Estimated by a model fitted to DFT

Calculations on I-42m Cu2ZnGeS4(001) on P42/mnm SnO2(110) with ML-predicted r2SCAN+rVV10 yield an interfacial work of separation of 0.6 J/m². With ML-predicted r2SCAN+rVV10, we obtain for the cubic Rb$_2$TeCl$_6$(111)/hexagonal K$_3$Sb(10-10) interface an interfacial work of separation of 0.3 J/m². With ML-predicted r2SCAN+rVV10, we obtain for Fm-3m SnTe(110) on Cmc21 Ag2GeS3(100) an interfacial work of separation of 0.4 J/m². Calculations on the hexagonal Be(10-11)/orthorhombic Pd$_7$Se$_4$(110) interface with ML-predicted r2SCAN+rVV10 yield an interfacial work of separation of 3 J/m². With ML-predicted r2SCAN+rVV10, we obtain for the cubic CaTe(100)/cubic InAs(110) interface an interfacial work of separation of 0.3 J/m². Calculations on the cubic TaN(100)/cubic PtAl(100) interface with ML-predicted r2SCAN+rVV10 yield an interfacial work of separation of 2.4 J/m². Calculations on the monoclinic Ta$_2$Te$_3$(20-1)/rhombohedral CdCN$_2$(01-12) interface with ML-predicted r2SCAN+rVV10 (remark: this method failed a lab check: work of separation) yield an interfacial work of separation of 0.4 J/m². With ML-predicted r2SCAN+rVV10, we obtain for the body-centered cubic Li(110)/tetragonal ZnSnP$_2$(110) interface (remark: this method failed a lab check: work of separation) an interfacial work of separation of 1.8 J/m².